# Output of a DFT surrogate for possibly hypothetical materials (not first-principles results)

Rb₂Pu₂VTe₆ (C2/m) by ML-r2SCAN+rVV10 shifted to the HSE06 gap -> optical birefringence at 589 nm 0.61